Crystal & Space group & System & Method & Result \\
\hline
Co$_{3}$RhS$_{6}$ & P6$_{3}$22, hexagonal & - & ML-r²SCAN & wavelength of the reflectance dip 561 nm \\
manganese metavanadate (MnV$_{2}$O$_{6}$) & C2/m, monoclinic & 300 K & ML-r2SCAN+U & lattice thermal conductivity 4.2 W m-1 K-1 \\